Calculated results with some random noise added

InP, Ge interstitial in charge state +2, zinc-blende by approximate HSE06 => hopping barrier for long-range diffusion (in all three dimensions) 1.76 eV
SiGe (F-43m), K migration by the interstitial mechanism, ordered zinc-blende, charge +1 by approximate HSE06 => diffusion barrier (in all three dimensions) 1.87 eV
TiO2, +2 state of the interstitial Mg atom, rutile by approximate r2SCAN => diffusion barrier (along [0 0 1]) 0.41 eV
Pt (Fm-3m), Au on the Pt site paired with a Pt vacancy, fcc by approximate r2SCAN => diffusion barrier (in all three dimensions) 1.38 eV
bixbyite Y2O3, vacancy-mediated Ga_Y (V_Y partner) in the -3 charge state by approximate HSE06 => migration barrier (in all three dimensions) 2.26 eV
NiSi2 (Fm-3m), Ge_Si–V_Si pair, fluorite-type by approximate r2SCAN => rate-limiting migration barrier (in all three dimensions) 1.28 eV
SrTiO3, diffusing Li interstitials in the +1 charge state, tetragonal by approximate HSE06 => hopping barrier for long-range diffusion (in all three dimensions) 1.01 eV
Si2N2O (Cmc21), interstitial Zn atom [0], orthorhombic by approximate r2SCAN => kinetic barrier to long-range diffusion (along [0 0 1]) 0.73 eV
BN, C interstitial in the -2 charge state, hexagonal by approximate HSE06 => migration enthalpy (within the (0 0 1) plane) 1.1 eV
SnO (P4/nmm), Cl migration by the vacancy mechanism, tetragonal, on O's site, paired with a vacancy of O, charge +1 by approximate r2SCAN => migration barrier (within the (0 0 1) plane) 0.94 eV
Ga2O3 (C2/m), Ta in interstitial configuration [+5], β-phase by approximate r2SCAN (remark: In r2SCAN a form with the displaced host atom further from the guest, or the host further rearranged, lies up to 0.3 eV below the lowest compact form; The r2SCAN search in 240 sites also met a path whose top is at only about 1.6 eV) => migration barrier (along [0 1 0]) 1.92 eV
MgO (Fm-3m), Ga in interstitial configuration with charge +3, rock-salt by approximate HSE06 => long-range migration barrier (in all three dimensions) 0.87 eV
GeO2, Mo_int carrying total charge +5, rutile, unpaired electrons: 1 by approximate r2SCAN (remark: r2SCAN's barrier changed by +0.49 eV from the smaller supercell to the larger, so it may not be converged in the cell's size) => energy barrier for diffusion (excluding formation) (along [0 1 0]) 2.67 eV
SiC, Ge(Si) diffusing via V(Si), q = 0, 4H, unpaired electrons: 2 by approximate r2SCAN => migration barrier (at least along [2 1 0]) 4.71 eV
Si3N4, interstitial Zr atom with charge +2, β-phase, unpaired electrons: 2 by approximate r2SCAN => migration energy (along [0 0 1]) 0.27 eV
AlAs, interstitial In in charge state +1, zinc-blende by approximate HSE06 => diffusion barrier (in all three dimensions) 0.84 eV